nickel(I) fluoride (NiF) (space group P42/nmc, No. 137) features an ML-estimated electron effective mass of 8.0 m_e.